Machine-learning estimates, not calculations

compound	theory	remark	work of separation [J/m²]
Au(001)/PtSi(111)	surrogate r2SCAN+rVV10	this method has passed no lab check, and failed one on pairs that react	2.35